| Formula | Theory | Remark | Result |
|---|---|---|---|
| K0.5Na0.5Ta0.5Sb0.5O3/KTaO3 on Ba0.5Sr0.5Hf0.5Sn0.5O3(001) | an ML model of a dielectric-dependent hybrid with spin–orbit coupling | this method failed a lab check | hole barrier from K$_{0.5}$Na$_{0.5}$Ta$_{0.5}$Sb$_{0.5}$O$_{3}$ into KTaO$_{3}$ -0.32 eV |
| Sr0.5Pb0.5TiO3/La0.5Y0.5ScO3 on NaSbO3(001) | an ML model of a dielectric-dependent hybrid with spin–orbit coupling | this method failed a lab check | hole barrier from Sr$_{0.5}$Pb$_{0.5}$TiO$_{3}$ into La$_{0.5}$Y$_{0.5}$ScO$_{3}$ 1.10 eV |